Estimates, from a fitted model

For each compound: ML-estimated volume per atom [Å³]; ML-estimated energy of formation [eV/atom]; ML-estimated thermal conductivity [W/(cm K)]
lithium zirconium palladium fluoride (LiZr₂PdF₁₁) = 13.94, -3.4, 0.018
yttrium cobalt iron silicide (YCoFe₅Si₆) = 12.79, -0.50, 0.061
HoMg2 = 25.6, -0.11, 0.18
lanthanum nickel rhodium oxide (La₅NiRh₃O₁₆) = 12.67, -2.5, 0.023
tin mercury hydride (SnHgH₆) = 13.38, 0.27, 0.031
KHg2ClO2 (P6222) = 21.1, -1.0, 0.010
CuZr₆As₃H₁₀ = 11.11, -0.69, 0.10
ZnH₇PC₅O₄F (P2₁/c, No. 14) = 10.12, -0.77, 0.013
hafnium ruthenium telluride (HfRuTe) (F4̄3m, No. 216) = 20.1, -0.79, 0.062
sodium indium rhodium oxide (NaInRh₄O₈) = 11.35, -1.2, 0.065
Yb₃Cd₄Ni₄ intermetallic = 18.97, -0.31, 0.28
Na₀.₇Yb₀.₃Pt₂ intermetallic = 17.24, -0.54, 0.23
Al₃KSe₈O₂₁ = 14.07, -1.6, 0.020
Mg2As0.71P1.29O7 = 11.07, -2.6, 0.038
iron niobium selenide (FeNb₃Se₆) = 19.77, -0.9, 0.022
Rb2Er2CdI6Cl4 = 37.8, -1.8, 0.0050